Task: estimate the ML-r2SCAN meta-GGA result for Rb2Mg3Zn2F12 (R-3c, No. 167).
Answer: hole effective mass along the c axis 16.3 m_e

Q: What does ML-r2SCAN meta-GGA give for PtTa4O11 (R32, No. 155)?
A: The hole effective mass along the c axis is 5.8 m_e.

Task: estimate the ML-r²SCAN+rVV10 result for Bi2Se2Te (R3m, No. 160).
Answer: hole effective mass along the c axis 0.67 m_e

Task: estimate the ML-r²SCAN+U result for Sr4LuSbO8 (Cmmm, No. 65).
Answer: hole effective mass along the c axis 2.70 m_e

Task: estimate the ML-r2SCAN meta-GGA result for Rb4ZnF6 (R-3c).
Answer: hole effective mass along the c axis 25.5 m_e

Q: What does ML-r²SCAN+rVV10 give for MgLu2Te4 (P-42m, No. 111)?
A: The hole effective mass along the c axis is 0.88 m_e.

Q: What does ML-r²SCAN+U give for MnSiO3 (Pbcn)?
A: The hole effective mass along the c axis is 7.6 m_e.

Task: estimate the ML-r2SCAN meta-GGA result for Fe(BH4)2 (C2/m, No. 12).
Answer: hole effective mass along the c axis 9.6 m_e

Q: What does ML-r2SCAN meta-GGA give for TlInF6 (P21/m)?
A: The hole effective mass along the c axis is 5.9 m_e.

Q: What does ML-r2SCAN meta-GGA give for La3BZr4O14 (R-3m, No. 166)?
A: The hole effective mass along the c axis is 2.98 m_e.

Task: estimate the ML-r²SCAN+rVV10 result for C4Tl8ClAs (P21/c, No. 14).
Answer: hole effective mass along the c axis 0.78 m_e

Task: estimate the ML-r²SCAN+U result for Li3Ni2TiO6 (C2, No. 5).
Answer: hole effective mass along the c axis 4.0 m_e

Q: What does ML-r2SCAN meta-GGA give for Y2GeTaN5 (Cmc21)?
A: The hole effective mass along the c axis is 0.80 m_e.

Task: estimate the ML-r2SCAN meta-GGA result for Y3Sr2Sb3O14 (R-3m, No. 166).
Answer: hole effective mass along the c axis 3.1 m_e

Task: estimate the ML-r2SCAN meta-GGA result for SrAg2SnS4 (I222, No. 23).
Answer: hole effective mass along the c axis 0.65 m_e

Task: estimate the ML-r2SCAN meta-GGA result for Tl3PdCd2F9 (P-3m1, No. 164).
Answer: hole effective mass along the c axis 3.4 m_e

Q: What does ML-r2SCAN meta-GGA give for YCo(CN)6 (P63/mmc, No. 194)?
A: The hole effective mass along the c axis is 2.21 m_e.

Task: estimate the ML-r²SCAN+rVV10 result for Ba4La3YTe12Au4 (P1).
Answer: hole effective mass along the c axis 1.25 m_e

Task: estimate the ML-r²SCAN+rVV10 result for Tl2SrSnBr6 (R3, No. 146).
Answer: hole effective mass along the c axis 2.95 m_e

Task: estimate the ML-r²SCAN+U+rVV10 result for Hf2FeNiBr12 (R3, No. 146).
Answer: hole effective mass along the c axis 16.7 m_e

Q: What does ML-r²SCAN+rVV10 give for K2CaCeSe4 (P2/m, No. 10)?
A: The hole effective mass along the c axis is 3.4 m_e.

Q: What does ML-r²SCAN+rVV10 give for RaPb2(CO3)2F2 (R-3m)?
A: The hole effective mass along the c axis is 5.5 m_e.

Q: What does ML-r²SCAN+rVV10 give for BaSrMgSbAs (Cmc21, No. 36)?
A: The hole effective mass along the c axis is 0.98 m_e.

Task: estimate the ML-r²SCAN+U+rVV10 result for CoMn3O7 (R-3).
Answer: hole effective mass along the c axis 6.2 m_e

Task: estimate the ML-r2SCAN meta-GGA result for Ba3PbZr2O9 (P41, No. 76).
Answer: hole effective mass along the c axis 2.50 m_e

Q: What does ML-r2SCAN meta-GGA give for KNaZrS3 (C2/c)?
A: The hole effective mass along the c axis is 0.74 m_e.

Q: What does ML-r2SCAN meta-GGA give for LiGeBS4 (I-4, No. 82)?
A: The hole effective mass along the c axis is 1.05 m_e.

Q: What does ML-r2SCAN meta-GGA give for KGeIO6 (P312)?
A: The hole effective mass along the c axis is 19.1 m_e.

Task: estimate the ML-r2SCAN meta-GGA result for K9Mg2Ag6Cl31 (P4/mmm, No. 123).
Answer: hole effective mass along the c axis 3.1 m_e

Task: estimate the ML-r2SCAN meta-GGA result for BaCe3Be2O9 (P21, No. 4).
Answer: hole effective mass along the c axis 4.7 m_e

Task: estimate the ML-r2SCAN meta-GGA result for CdY2TiO6 (P-3m1, No. 164).
Answer: hole effective mass along the c axis 2.08 m_e

Task: estimate the ML-r2SCAN meta-GGA result for BiHfPO6 (P-31c, No. 163).
Answer: hole effective mass along the c axis 0.59 m_e